{"formula": "MgIn2S4", "sg": "Fd-3m", "xc": "ML-r²SCAN", "electronic permittivity": 5.69}
{"formula": "Al3 Mg1 N5 Sn1", "sg": "I4̄", "xc": "ML-r²SCAN", "hole mass [m_e]": 2.04}